hexagonal TaPt₂B (P6₂22, hexagonal) by ML-DFT (r2SCAN) → maximum Drude plasma frequency 3.03 eV
monoclinic Ag₂ZrSeS₂ (P2₁/m, monoclinic) by ML-r2SCAN + spin-orbit coupling → spin-splitting parameter α of the conduction band 0.0000 eV Å
orthorhombic Rh₅Pd (Cmmm, orthorhombic) by ML-DFT (r2SCAN) → stiffness coefficient c44 164.6 GPa
tetragonal LaPt₂BaP (P4/nmm, tetragonal) by ML-DFT (r2SCAN) → Fermi-level density of states 0.360 per eV per atom